These calculated values have been blurred a little, so none is exact.

Q: What is the approximate hybrid DFT (HSE06) E_mig along [1 0 1] for Ta migration by the interstitial mechanism in HfO2 (P21/c, monoclinic, charge +2, unpaired electrons: 1)? A: about 2.8 eV.
We report the approximate hybrid DFT (HSE06) migration barrier within the (0 0 1) plane for In migration by the interstitial mechanism in YOF (R-3m, rhombohedral, charge +1) as 1.71 eV.
Note on vacancy-assisted diffusion of substitutional germanium on tantalum sites in rock-salt tantalum carbide (remark: The lowest form has the vacancy as far from the guest as the definition allows, so they may repel, and be kept together only by the definition): E_mig for 3D diffusion with approximate DFT (r2SCAN) is 4.2 eV.
Method: approximate hybrid DFT (HSE06); property: migration barrier within the (0 0 1) plane; structure: Ga migration by the interstitial mechanism in ZnO (P63mc, wurtzite, charge +3) (remark: In r2SCAN a form with the displaced host atom further from the guest, or the host further rearranged, lies up to 0.3 eV below the lowest compact form); value: 1.80 eV.
